| Crystal | Space group | Method | Visible light transmittance of a 10 nm film [%] |
|---|---|---|---|
| HfNi2Ga | Fm-3m | ML-r2SCAN | 31.3 |
| ScFeCu4Ti2 | P4/mmm | ML-r2SCAN | 31.4 |
| BaPdPtTe2 | I4/mmm | ML-r²SCAN+rVV10 | 42.3 |
| Hf₄Sc₁₀Zn₃Ni₁₂ | Immm | ML-r2SCAN | 28.8 |
| Ni₉AlSb₂ | P4/mmm | ML-r2SCAN | 24.3 |
| Pd₅Cu₄Au₄ | I4/m | ML-r2SCAN | 27.5 |
| Ti₅W₄Au | P4/mmm | ML-r2SCAN | 25.6 |
| CaAu₄Sn₂ | P4₂/mnm | ML-r2SCAN | 23.2 |
| In₃HgTe₂ | Cm | ML-r²SCAN+rVV10 | 17.9 |
| Ba₆Ga₆Fe₃Ru₄Pt₃Au₈ | P1 | ML-r2SCAN | 27.6 |
| Zr₃Pt₄In | Pmmm | ML-r2SCAN | 30.3 |
| Ti₅Si₃N | P6₃/mcm | ML-r2SCAN | 23.3 |
| CaPdSn2 | Cmcm | ML-r2SCAN | 26.0 |
| Ti₂Ni₃CuSn₂ | P3m1 | ML-r2SCAN | 18.3 |
| C₃AuGa₁₂ | P4/mmm | ML-r2SCAN | 14.6 |
| Hf₂Ag₃Fe | R3̄m | ML-r2SCAN | 25.2 |
| Al₄FeIn₃ | P4/mmm | ML-r2SCAN | 11.5 |
| Cu₂ZrCa | Cmcm | ML-r2SCAN | 33.5 |
| NiIn₂Sb₃ | C2/c | ML-r2SCAN | 14.7 |
| Y₂ZrMnPt₂Au₃ | Amm2 | ML-r2SCAN | 28.4 |
| IrZn | R-3c | ML-r²SCAN+rVV10 | 20.9 |
| V₄MoMn | P4/mmm | ML-r2SCAN | 14.8 |
| Y₂NiIr₂Si₃ | Amm2 | ML-r2SCAN | 31.3 |
| Mg₄Ir₂GaSi | P6̄m2 | ML-r2SCAN | 32.2 |